# Output of a DFT surrogate for materials that may not exist (not first-principles results)

With ML-r²SCAN, we obtain for Zr2Pd4Au3 (C2/m, no. 12) a reflectivity (550 nm) of 51 %. With ML-r²SCAN, we obtain for La2AuGa3 (Fmmm, no. 69) a reflectivity (550 nm) of 46 %. Calculations on Er2NiS (P-3m1, no. 164) with ML-r²SCAN yield a reflectivity (550 nm) of 43 %. Calculations on Mg2Ir3Co (Cmmm, no. 65) with ML-r²SCAN yield a reflectivity (550 nm) of 58 %.